- melt-quenched amorphous Ti0.79Ba0.21O1.79: ML-r²SCAN+rVV10 (remark: a learned potential made the glass) density (d) 4.3 g/cm³
- a-W0.72Hf0.11Cu0.09B0.08: ML-r2SCAN meta-GGA (remark: a learned potential made the glass) density (d) 16.5 g/cm³
- melt-quenched amorphous Sn0.71Al0.29O1.86: ML-r²SCAN+rVV10 (remark: a learned potential made the glass) density (d) 5.9 g/cm³
- melt-quenched amorphous Y0.59Ti0.33Mg0.08O1.63: ML-r²SCAN+rVV10 (remark: a learned potential made the glass) density (d) 4.7 g/cm³
- amorphous Ta50Hf29Zn11Nb10 oxide: ML-r²SCAN+rVV10 (remark: a learned potential made the glass) density (d) 7.7 g/cm³
- melt-quenched amorphous Si0.63P0.26Zr0.11O2.13: ML-r²SCAN+rVV10 (remark: a learned potential made the glass) density (d) 2.6 g/cm³
- a-Zr0.46Mo0.3Ni0.13B0.11: ML-r2SCAN meta-GGA (remark: a learned potential made the glass) density (d) 7.6 g/cm³
- melt-quenched amorphous aluminum hafnium oxynitride (Al0.68Hf0.32O0.712N0.632): ML-r²SCAN+rVV10 (remark: a learned potential made the glass) density (d) 5.8 g/cm³
- melt-quenched amorphous W0.49Si0.31Bi0.11Zr0.09O2.44: ML-r²SCAN+rVV10 (remark: a learned potential made the glass) density (d) 4.9 g/cm³
- melt-quenched amorphous In0.82Sn0.14Si0.04O1.59: ML-r²SCAN+rVV10 (remark: a learned potential made the glass) density (d) 6.7 g/cm³
- melt-quenched amorphous Al0.92Te0.08O1.54: ML-r²SCAN+rVV10 (remark: a learned potential made the glass) density (d) 3.5 g/cm³
- a-Co-Ni-P (30 at.% Ni and 20 at.% P, balance Co): ML-r2SCAN meta-GGA (remark: a learned potential made the glass) density (d) 8.2 g/cm³
- amorphous B63Ni16Ta21: ML-r2SCAN meta-GGA (remark: a learned potential made the glass) density (d) 9.7 g/cm³
- melt-quenched amorphous Sb0.48Se0.27As0.25: ML-r²SCAN+rVV10 (remark: a learned potential made the glass) density (d) 5.6 g/cm³
- amorphous Al54Si35Nb11 oxynitride with 50% N: ML-r²SCAN+rVV10 (remark: a learned potential made the glass) density (d) 3.4 g/cm³
- melt-quenched amorphous Ta0.63Ti0.25Bi0.12O2.25: ML-r²SCAN+rVV10 (remark: a learned potential made the glass) density (d) 7.1 g/cm³
- amorphous Sb65Si13Ge11Zn11 oxide: ML-r²SCAN+rVV10 (remark: a learned potential made the glass) density (d) 5.2 g/cm³
- amorphous Fe82Cu9B6Si3: ML-r2SCAN meta-GGA (remark: a learned potential made the glass) density (d) 7.5 g/cm³
- amorphous Ta69P19Si12 oxide: ML-r²SCAN+rVV10 (remark: a learned potential made the glass) density (d) 5.8 g/cm³
- amorphous Fe48Zn40B12: ML-r2SCAN meta-GGA (remark: a learned potential made the glass) density (d) 7.4 g/cm³
- amorphous Bi49Se45Sb6: ML-r²SCAN+rVV10 (remark: a learned potential made the glass) density (d) 6.9 g/cm³
- melt-quenched amorphous zinc oxynitride (ZnO0.5N0.333): ML-r²SCAN+rVV10 (remark: a learned potential made the glass) density (d) 5.3 g/cm³
- melt-quenched amorphous As0.43Se0.43W0.14: ML-r²SCAN+rVV10 (remark: a learned potential made the glass) density (d) 5.3 g/cm³
- melt-quenched amorphous Ge0.57Hf0.43Ox: ML-r²SCAN+rVV10 (remark: a learned potential made the glass) density (d) 6.2 g/cm³
- amorphous Co66B19La9C6: ML-r2SCAN meta-GGA (remark: a learned potential made the glass) density (d) 7.7 g/cm³
- amorphous Nb49Bi37Te14 oxide: ML-r²SCAN+rVV10 (remark: a learned potential made the glass) density (d) 6.1 g/cm³
- a-(SnO₂)₀.₃₅₆(GeO₂)₀.₃(SiO₂)₀.₂₃₃(In₂O₃)₀.₁₁₁: ML-r²SCAN+rVV10 (remark: a learned potential made the glass) density (d) 5.1 g/cm³
- amorphous Hf55Si30Co15 oxide: ML-r²SCAN+rVV10 (remark: a learned potential made the glass) density (d) 6.7 g/cm³
- a-Fe0.82Ge0.1W0.05Co0.03: ML-r2SCAN meta-GGA (remark: a learned potential made the glass) density (d) 8.5 g/cm³
- melt-quenched amorphous Ti0.89La0.11O1.94: ML-r²SCAN+rVV10 (remark: a learned potential made the glass) density (d) 4.3 g/cm³
- melt-quenched amorphous Te0.53Ge0.33Sb0.14: ML-r²SCAN+rVV10 (remark: a learned potential made the glass) density (d) 5.7 g/cm³
- melt-quenched amorphous In0.55Si0.29Mg0.08Zn0.08O1.56: ML-r²SCAN+rVV10 (remark: a learned potential made the glass) density (d) 5.2 g/cm³